To the reader: each result here is what a machine-learned model estimates the named functional would give, not a calculation or measurement. Some random noise has been added.

We consider a single Sb atom replacing O next to Fe at an interstitial site in LaAlO3, for which the ML-HSE06 binding energy (energy released when two neutral defects form a neutral pair) is 3.2 eV.
Next is a single Li interstitial taken up by the O vacancy in TiO2 (P42/mnm), where ML-HSE06 puts the neutral binding energy (referenced to the two isolated neutral defects, positive if pairing is favoured) at 0.9 eV.
Within the ML-HSE06 approximation, the defect-pair binding energy for Cu substituting for Ge paired with Ru at a site normally held by Si at nearest-neighbour distance in SiGe, ordered as zinc blende (the real alloy is random) (remark: all defects neutral) takes the value about 0.8 eV.
The neutral-interstitial binding energy obtained with ML-HSE06 for the defect in Ge (Fd-3m) made by adding the C_i defect to a vacancy whose nearest neighbours include three N is about 3.6 eV.
The short answer is that the ML-r2SCAN+rVV10 work of separation (relaxed separated slabs minus the joined interface, per unit area, with the impurity on its preferred side) for Hf(0001) deposited over C at 1 monolayer coverage on HfO2(111) (baddeleyite structure) (remark: this method failed a lab check: a work of adhesion's change between two substrates) is 0.43 J/m2.
ML-r2SCAN predicts the segregation energy (dopant energy at the best interface site minus that inside the semiconductor) for an interface between amorphous Dy0.9Si0.1O1.55 and SiGe(001) containing As occupying one Si site (remark: an idealized interface; a learned potential made the glass) to be -0.1 eV.
The table lists the ML-r2SCAN+rVV10 relaxed work of separation for an interface holding S at 0.88 monolayer coverage between Au(111) and NbN(001) (rock salt structure) (remark: this method has passed no lab check, and failed one on pairs that react) as 0.2 J/m².
The ML-HSE06 data give the pair stabilization energy (energy saved by combining two neutral defects into a neutral complex) for Mn occupying one Ge site with an interstitial Cu atom as its nearest neighbour in SiGe (F-43m) as about 1.9 eV.
With ML-r2SCAN+rVV10, the work of separation (relaxed, with the impurity staying on whichever surface gives the lower energy) for the Bi(0001)/Mo-ended SrMoO3(001) (cubic perovskite structure) interface after the addition of 6.4e14 atoms/cm² of Cl (remark: this method has passed no lab check, and failed one on pairs that react) is about 0.6 J/m².
With exchange and correlation described by ML-r2SCAN, the work of separation after relaxation for an overlayer of Sn(100) on B-type pentoxide-type Nb2O5(111) with 3.0 H atoms per square nanometre at the buried interface (remark: not checked against measurements) is 0.2 J/m².
For the segregation energy per dopant atom for a single Mg atom replacing Si sitting between the Ta2Ni (relaxed from COD 1524530) film and the Si(001) surface (remark: an idealized interface), the ML-r2SCAN value is about -3.0 eV.
ML-r2SCAN | the Mo/Ge(110) heterointerface hosting the Sn_Ge substitutional defect (remark: an idealized interface) | segregation energy (minimum dopant energy over interface sites minus its energy within the semiconductor) | about -0.9 eV
Property: film-substrate work of separation (including relaxation, with the impurity remaining on the surface where it is more stable); system: Os(0001) bonded to β-YF3-type YF3(001) with S at a dose of 1.4e15 cm^-2 in between (remark: this method failed a lab check: a work of adhesion's change between two substrates); ML-r2SCAN+rVV10 value: about 0.5 J/m2.
According to ML-HSE06, the neutral-pair binding energy (positive when the pair is more stable than its separate neutral parts) for a pair of adjacent defects in silicon comprising an extra Na atom between lattice sites and one Hf atom in an interstitial position equals 0.9 eV.
For the trapping energy (energy released when the neutral cluster binds one more neutral interstitial) of an extra B atom between lattice sites bound to the C2V cluster in germanium, ML-HSE06 yields 5.4 eV.
For reference, the ML-HSE06 neutral-pair binding energy (positive when the pair is more stable than its separate neutral parts) for Al2O3 (C2/m) containing one S atom in an interstitial position and Mg occupying one Al site as nearest neighbours is about 2.2 eV.
Our ML-HSE06 estimate of the neutral-state binding energy for germanium with substitutional B on the Ge site sitting right next to an interstitial Hf atom is about 1.5 eV.
The neutral binding energy (referenced to the two isolated neutral defects, positive if pairing is favoured) that ML-HSE06 assigns to interstitial Fe adjacent to Mn occupying one Ge site in SiGe (F-43m) is 1.9 eV.
